Estimates from a network trained on simulations for real and hypothetical materials (not first-principles results)

orthorhombic BaCu2Se2(001)/monoclinic MgGeO3(11-1) stack by ML-r2SCAN+rVV10 with HSE06 band edges => valence band offset of BaCu2Se2 with respect to MgGeO3 3.4 eV
tetragonal CaHBr(001)/cubic NaBr(100) stack by ML-r2SCAN+rVV10 with HSE06 band edges => valence band offset of CaHBr with respect to NaBr -0.2 eV
tetragonal InGaP2(100) [zincblende (110)]/orthorhombic Ta3N5(110) stack by ML-r2SCAN+rVV10 with HSE06 band edges => valence band offset of InGaP2 with respect to Ta3N5 1.2 eV
tetragonal TmOI(001)/cubic Cu3TaS4(110) stack by ML-r2SCAN+rVV10 with HSE06 band edges (remark: 4f levels left out) => valence band offset of TmOI with respect to Cu3TaS4 -1.7 eV
cubic BaO(100)/hexagonal WSe2(0001) stack by ML-r2SCAN+rVV10 with HSE06 band edges => valence band offset of BaO with respect to WSe2 0.3 eV
rhombohedral CaSnO3(01-12)/tetragonal AgYTe2(001) stack by ML-r2SCAN+rVV10 with HSE06 band edges => valence band offset of CaSnO3 with respect to AgYTe2 -3.3 eV
tetragonal InPS4(100)/orthorhombic BaSiO3(001) stack by ML-r2SCAN+rVV10 with HSE06 band edges => valence band offset of InPS4 with respect to BaSiO3 -0.1 eV
R-3m RbPrSe2(0001) on I4mm Pb2ZrTiO6(110) [perovskite (100)] by ML-r2SCAN+rVV10 with HSE06 band edges (remark: 4f levels left out) => valence band offset of RbPrSe2 with respect to Pb2ZrTiO6 2.0 eV
cubic SnTe(100)/hexagonal WSe2(0001) stack by ML-r2SCAN+rVV10 with HSE06 band edges => valence band offset of SnTe with respect to WSe2 0.9 eV
monoclinic NiWO4(120)/orthorhombic PbO(100) stack by ML-r2SCAN+rVV10 with HSE06 band edges => valence band offset of NiWO4 with respect to PbO -1.5 eV
cubic NaF(100)/tetragonal RuIn3(101) stack by ML-r2SCAN+rVV10 with HSE06 band edges => valence band offset of NaF with respect to RuIn3 -5.5 eV
cubic ScPtSb(110)/cubic GaN(110) stack by ML-r2SCAN+rVV10 with HSE06 band edges => valence band offset of ScPtSb with respect to GaN 2.3 eV
cubic KMgF3(100)/tetragonal CdZnTe2(001) [zincblende (100)] stack by ML-r2SCAN+rVV10 with HSE06 band edges => valence band offset of KMgF3 with respect to CdZnTe2 -4.9 eV
tetragonal MnF2(101)/hexagonal SrCuAs(0001) stack by ML-r2SCAN+rVV10 with HSE06 band edges => valence band offset of MnF2 with respect to SrCuAs -3.9 eV
rhombohedral RbDyS2(10-14)/trigonal SrSb2O6(10-12) stack by ML-r2SCAN+rVV10 with HSE06 band edges (remark: 4f levels left out) => valence band offset of RbDyS2 with respect to SrSb2O6 2.6 eV
hexagonal AlN(11-20)/rhombohedral CaSnO3(0001) stack by ML-r2SCAN+rVV10 with HSE06 band edges => valence band offset of AlN with respect to CaSnO3 2.1 eV
cubic CaS(100)/orthorhombic Cu2CdSiS4(010) stack by ML-r2SCAN+rVV10 with HSE06 band edges => valence band offset of CaS with respect to Cu2CdSiS4 -0.2 eV
P63mc InN(0001)A on R-3m YOF(0001) by ML-r2SCAN+rVV10 with HSE06 band edges => valence band offset of InN with respect to YOF 1.8 eV
orthorhombic Ge2ON2(110)/trigonal Ge3N4(10-10) stack by ML-r2SCAN+rVV10 with HSE06 band edges => valence band offset of Ge2ON2 with respect to Ge3N4 -1.0 eV
Fm-3m NaI(100) on R-3c Al2O3(01-12) by ML-r2SCAN+rVV10 with HSE06 band edges => valence band offset of NaI with respect to Al2O3 1.8 eV
tetragonal AgYTe2(001)/tetragonal Cu2ZnSnS4(100) stack by ML-r2SCAN+rVV10 with HSE06 band edges => valence band offset of AgYTe2 with respect to Cu2ZnSnS4 0.7 eV
F-43m InP(111)A on Fm-3m CdO(100) by ML-r2SCAN+rVV10 with HSE06 band edges => valence band offset of InP with respect to CdO 1.3 eV
F-43m CdS(110) on F-43m BeSe(110) by ML-r2SCAN+rVV10 with HSE06 band edges => valence band offset of CdS with respect to BeSe -0.6 eV
hexagonal CdBr2(0001) [4H polytype]/cubic TlBr(110) stack by ML-r2SCAN+rVV10 with HSE06 band edges => valence band offset of CdBr2 with respect to TlBr -2.2 eV